Surrogate-model predictions

formula & method & remark & work of separation [J m⁻²] \\
\hline
MgAl$_2$C$_2$ (0001) on ScAlN$_2$ (100) [wurtzite (11-20)] & ML-predicted r2SCAN+rVV10 & - & 1.7 \\
Li (110) on SrF$_2$ (110) (fluorite structure) & ML-predicted r2SCAN+rVV10 & this method failed a lab check: a work of adhesion's change between two substrates & 0.7 \\
Pca21 ZrO2(100) on C2/c GdNbO4(110) & ML-predicted r2SCAN+rVV10 & - & 1.3 \\
Pd$_2$B (101) on ferroelectric orthorhombic ZrO$_2$ (210) & ML-predicted r2SCAN+rVV10 & this method failed a lab check: work of separation & 1.8 \\
Fm-3m HfN(100) on Pn-3m Ag2O(110) & ML-predicted r2SCAN+rVV10 & this method failed a lab check: work of separation & 3.9 \\
Ba$_2$PbO$_4$ (001) on Cu$_2$CdGeTe$_4$ (001) & ML-predicted r2SCAN+rVV10 & - & 0.8 \\
TiGa$_3$ (112) on RbI (100) & ML-predicted r2SCAN+rVV10 & this method failed a lab check: work of separation & 0.5 \\
CoGa (110) on GdScO$_3$ (001) & ML-predicted r2SCAN+rVV10 & this method failed a lab check: work of separation & 1.5 \\
NiAl (110) on RbYS$_2$ (10$\bar{1}$4) & ML-predicted r2SCAN+rVV10 & this method failed a lab check: work of separation & 0.7 \\
V$_6$C$_5$ (0001) on hexagonal C (0001) & ML-predicted r2SCAN+rVV10 & - & 0.4 \\
ZrC (100) on ZrTe$_2$ (0001) & ML-predicted r2SCAN+rVV10 & - & 0.7 \\
ZrTe (10$\bar{1}$1) on Sc$_2$S$_3$ (001) & ML-predicted r2SCAN+rVV10 & this method failed a lab check: work of separation & 1.9 \\
TiS$_2$ (0001) on K$_2$O (111) & ML-predicted r2SCAN+rVV10 & - & 0.5 \\
TaN (10$\bar{1}$1) (P$\bar{6}$m2) on SrAg$_5$ (0001) & ML-predicted r2SCAN+rVV10 & - & 2.7 \\
CuZn (110) on YB$_2$ (10$\bar{1}$1) (aluminium diboride structure) & ML-predicted r2SCAN+rVV10 & this method has passed no lab check, and failed one on pairs that react & 2.6 \\
LaH$_2$ (111) on BaCO$_3$ (100) & ML-predicted r2SCAN+rVV10 & this method failed a lab check: work of separation & 0.7 \\
MoN (10$\bar{1}$0) on GaAs (100) & ML-predicted r2SCAN+rVV10 & this method failed a lab check: work of separation & 2 \\
Cr$_3$C$_2$ (001) on ZnRh$_2$O$_4$ (100) & ML-predicted r2SCAN+rVV10 & this method failed a lab check: work of separation & 4 \\
PbTe (110) on Ca$_3$SnO (110) & ML-predicted r2SCAN+rVV10 & - & 1.2 \\
Ti$_3$AlC (111) on Al (110) & ML-predicted r2SCAN+rVV10 & - & 3 \\
Pb (100) on YGe$_3$ (010) & ML-predicted r2SCAN+rVV10 & - & 1.5 \\
tetragonal MoO$_2$ (100) on SrHg (100) & ML-predicted r2SCAN+rVV10 & - & 2.3 \\
VRh$_3$ (100) on Ag$_2$ZnSnS$_4$ (103) & ML-predicted r2SCAN+rVV10 & this method failed a lab check: work of separation & 3.2 \\
MoN (11$\bar{2}$0) on Ti$_2$O (10$\bar{1}$0) & ML-predicted r2SCAN+rVV10 & - & 5.3 \\
Y$_3$Ge$_5$ (010) on ZrSe$_3$ (001) & ML-predicted r2SCAN+rVV10 & this method failed a lab check: work of separation & 0.9 \\
NdAlO$_3$ (10$\bar{1}$4) on ZnTe (110) & ML-predicted r2SCAN+rVV10 & - & 0.6 \\
Pm-3m ScF3(110) on P-4m2 InGaP2(001) [zincblende (100)] & ML-predicted r2SCAN+rVV10 & - & 0.5 \\
I4/mmm NbPd3(001) on Cmc21 Sr2Nb2O7(010) & ML-predicted r2SCAN+rVV10 & this method failed a lab check: work of separation & 1.8 \\
Y$_3$GaO$_6$ (110) on Ge (111) & ML-predicted r2SCAN+rVV10 & - & 1.1 \\
CaAg (001) on LaScO$_3$ (001) & ML-predicted r2SCAN+rVV10 & this method failed a lab check: work of separation & 1.4 \\
Y (0001) on GeO$_2$ (110) (rutile structure) & ML-predicted r2SCAN+rVV10 & this method failed a lab check: a work of adhesion's change between two substrates & 4.6 \\
Zr$_2$Ni (101) on WC (10$\bar{1}$1) & ML-predicted r2SCAN+rVV10 & - & 4.4 \\